Rough figures, taken from calculations and perturbed at random

compound; system; functional; remark; binding energy (positive if they attract) (Y_Ge(0) + Y_Ge(0) → Y_Ge–Y_Ge(0)) [eV]
quartz-type GeO2; single Y atom replacing Ge as a nearest neighbour of the Y-on-Ge substitution; approximate HSE06; Y_Ge can rearrange into a lower defect; 2.54